ML-r2SCAN gives ScVSi2 in Pnma a room-temperature resistivity of 53 uOhm cm.